Estimated by a model fitted to DFT

trigonal Ti₃O(0001) on a hexagonal Na₃P(10-10) substrate
functional: ML-r2SCAN+rVV10
remark: this method failed a lab check: work of separation
ideal work of separation: 1.25 J m-2

tetragonal TiAl(101) on a 1T-PtTe₂(0001) substrate
functional: ML-r2SCAN+rVV10
ideal work of separation: 1.41 J m-2

orthorhombic Pd₃S(001) on a tetragonal ZnF₂(100) substrate
functional: ML-r2SCAN+rVV10
remark: this method failed a lab check: work of separation
ideal work of separation: 0.67 J m-2

hexagonal ZrB₂(10-11) on a tetragonal MgF₂(110) substrate
functional: ML-r2SCAN+rVV10
remark: this method failed a lab check: work of separation
ideal work of separation: 0.65 J m-2